NbTi4Te8 (space group C2/m, no. 12) | ML-r2SCAN | optical reflectivity R at 650 nm 39 %
Hg2Zn2Sc3Mg3I13 (space group I212121, no. 24) | ML-r2SCAN | volume per atom 38 A^3/atom